Estimates, from a fitted model

# ML-estimated forbidden gap [eV]; ML-estimated atomic volume [Å³]
DyH3S3 3.31 15.29
Hf2O5Se2Y2 2.62 16.40
O8Se3Zn2 4.36 13.90
Al2SnS 1.52 24.2
Cs3Au1.2Bi0.8Cl9 1.94 31.5
Br6Li2Os 1.61 25.8
LiO4PSr 7.70 12.35
Pb0.78Sr0.22S 1.22 26.4
Bi3O13P2Rb3Sn 3.33 16.27
CdP4Si2Zn 2.21 20.0
Na0.2Cs0.8VO3 2.89 18.24
Rb3S13Ta3Zr2 1.38 25.6
As2Mg2Sr 1.69 25.0
Ga2GeS6Si 2.83 22.1
LaClO0.98S0.02 5.39 19.57
Cu3NbS3.67Se0.33 2.50 20.4
AgAsS3 2.04 21.7
Li0.5Zn0.53Ge1.5Ga0.47N3 3.36 11.45
NaPrS2 3.33 24.4
Co0.77Fe0.23I2O6 2.64 14.41
Fe2AsP3 0.27 13.39
Ho1.4Tm0.6O3 5.25 14.66
ClTeYZn 1.70 26.0
K2Zn0.96Mg0.04O2 3.56 17.79
GdO66 3.03 14.48
ClNa6PS5 3.43 22.3
Hg2MgTe4Zn 1.00 31.7
Ba2Mn2N3Na 0.84 18.02
Na1.4K0.6ZnGe2S6 3.00 23.6
Na0.95Tl0.05GaSnS4 2.70 25.4
Sn0.84Al0.16O2 4.12 11.33
MgSbTe3 0.79 30.8